# A fitted model's guesses for possibly hypothetical materials

Formula & Functional & Remark & Predicted optical band gap (Tauc) [eV] \\
\hline
amorphous Te-Sn-Ge (41 at.% Sn and 14 at.% Ge, balance Te) & ML-r2SCAN with HSE06's shift & a learned potential made the glass; this method failed a lab check & 0.32 \\
amorphous Te-Se-Ge-Sn (29 at.% Se, 7 at.% Ge and 7 at.% Sn, balance Te) & ML-r2SCAN with HSE06's shift & a learned potential made the glass; this method failed a lab check & 0.65 \\
amorphous Si-Te-O (cation ratio Si:Te = 82:18) & ML-r2SCAN with HSE06's shift & a learned potential made the glass; this method failed a lab check & 4.54 \\
amorphous Ge6Sb14Se80 & ML-r2SCAN with HSE06's shift & a learned potential made the glass; this method failed a lab check & 1.37 \\
amorphous titanium lead oxide (Pb/(Ti+Pb) = 0.45) & ML-r2SCAN with HSE06's shift & a learned potential made the glass; this method failed a lab check & 3.53 \\
amorphous HfZrSiON (26.7 at.% Hf, 4.1 at.% Zr, 3.4 at.% Si, 60.5 at.% O and 5.3 at.% N) & ML-r2SCAN with HSE06's shift & a learned potential made the glass; this method failed a lab check & 4.50 \\
amorphous Sn17Te36S30Se17 & ML-r2SCAN with HSE06's shift & a learned potential made the glass; this method failed a lab check & 0.76 \\
amorphous Ge22Sb20Se40S18 & ML-r2SCAN with HSE06's shift & a learned potential made the glass; this method failed a lab check & 1.40 \\
amorphous Si90Mo10 oxide & ML-r2SCAN with HSE06's shift & a learned potential made the glass; this method failed a lab check & 5.02 \\
amorphous PSiON (16.7 at.% P, 16.1 at.% Si, 53.8 at.% O and 13.4 at.% N) & ML-r2SCAN with HSE06's shift & a learned potential made the glass; this method failed a lab check & 6.05 \\
amorphous Si-Te-As (35 at.% Te and 17 at.% As, balance Si) & ML-r2SCAN with HSE06's shift & a learned potential made the glass; this method failed a lab check & 1.04 \\
amorphous aluminum silicon lanthanum oxide (Si/(Al+Si+La) = 0.33, La/(Al+Si+La) = 0.12) & ML-r2SCAN with HSE06's shift & a learned potential made the glass; this method failed a lab check & 6.55 \\
amorphous Ge-As-Te (32 at.% As and 16 at.% Te, balance Ge) & ML-r2SCAN with HSE06's shift & a learned potential made the glass; this method failed a lab check & 0.37 \\
amorphous S-Se (34 at.% Se, balance S) & ML-r2SCAN with HSE06's shift & a learned potential made the glass; this method failed a lab check & 2.04 \\
amorphous Si79Ba21 oxynitride with 58% N & ML-r2SCAN with HSE06's shift & a learned potential made the glass; this method failed a lab check & 4.54 \\
SiO$_{2}$–Al$_{2}$O$_{3}$–La$_{2}$O$_{3}$ glass (91.3 mol% SiO$_{2}$, 4.9 mol% Al$_{2}$O$_{3}$, 3.8 mol% La$_{2}$O$_{3}$) & ML-r2SCAN with HSE06's shift & a learned potential made the glass; this method failed a lab check & 6.76 \\
amorphous Ti53Si27Hf20 oxide & ML-r2SCAN with HSE06's shift & a learned potential made the glass; this method failed a lab check & 4.29 \\
amorphous niobium tantalum titanium oxide (Ta/(Nb+Ta+Ti) = 0.33, Ti/(Nb+Ta+Ti) = 0.25) & ML-r2SCAN with HSE06's shift & a learned potential made the glass; this method failed a lab check & 4.20 \\
amorphous silicon lithium phosphorus gallium oxide (Li/(Si+Li+P+Ga) = 0.17, P/(Si+Li+P+Ga) = 0.16, Ga/(Si+Li+P+Ga) = 0.04) & ML-r2SCAN with HSE06's shift & a learned potential made the glass; this method failed a lab check & 6.79 \\
amorphous Hf77Al19Ta4 oxide & ML-r2SCAN with HSE06's shift & a learned potential made the glass; this method failed a lab check & 5.33 \\
amorphous Si64Ca22Mo14 oxynitride with 54% N & ML-r2SCAN with HSE06's shift & a learned potential made the glass; this method failed a lab check & 3.58 \\
amorphous S-Se-Si (41 at.% Se and 16 at.% Si, balance S) & ML-r2SCAN with HSE06's shift & a learned potential made the glass; this method failed a lab check & 2.00 \\
amorphous boron germanium oxide (B0.78Ge0.22O1.61) & ML-r2SCAN with HSE06's shift & a learned potential made the glass; this method failed a lab check & 6.41 \\
amorphous zirconium aluminum hafnium oxide (Al/(Zr+Al+Hf) = 0.25, Hf/(Zr+Al+Hf) = 0.12) & ML-r2SCAN with HSE06's shift & a learned potential made the glass; this method failed a lab check & 5.24 \\
amorphous HfMgON (33.4 at.% Hf, 7.3 at.% Mg, 29.6 at.% O and 29.6 at.% N) & ML-r2SCAN with HSE06's shift & a learned potential made the glass; this method failed a lab check & 3.28 \\
amorphous SiBAlZrON (24.6 at.% Si, 8.6 at.% B, 2.2 at.% Al, 1.9 at.% Zr, 50.2 at.% O and 12.6 at.% N) & ML-r2SCAN with HSE06's shift & a learned potential made the glass; this method failed a lab check & 4.96 \\
amorphous HfLaTiON (28.9 at.% Hf, 4.6 at.% La, 2.1 at.% Ti, 54.6 at.% O and 9.6 at.% N) & ML-r2SCAN with HSE06's shift & a learned potential made the glass; this method failed a lab check & 3.79 \\
amorphous boron barium oxide (Ba/(B+Ba) = 0.33) & ML-r2SCAN with HSE06's shift & a learned potential made the glass; this method failed a lab check & 6.26 \\
amorphous Se-P-Ge (21 at.% P and 16 at.% Ge, balance Se) & ML-r2SCAN with HSE06's shift & a learned potential made the glass; this method failed a lab check & 1.68 \\
amorphous Ge44S31Te25 & ML-r2SCAN with HSE06's shift & a learned potential made the glass; this method failed a lab check & 0.72 \\
amorphous indium tin tungsten tellurium oxide (Sn/(In+Sn+W+Te) = 0.17, W/(In+Sn+W+Te) = 0.14, Te/(In+Sn+W+Te) = 0.09) & ML-r2SCAN with HSE06's shift & a learned potential made the glass; this method failed a lab check & 3.17 \\
amorphous hafnium calcium sodium magnesium oxide (Ca/(Hf+Ca+Na+Mg) = 0.37, Na/(Hf+Ca+Na+Mg) = 0.15, Mg/(Hf+Ca+Na+Mg) = 0.09) & ML-r2SCAN with HSE06's shift & a learned potential made the glass; this method failed a lab check & 5.27 \\